Calculated results with some random noise added

formula	case	method	E(+1/+2) - E_VBM [eV]
3C-CSi	P_Si-v_C complex	approximate hybrid DFT (HSE06)	0.47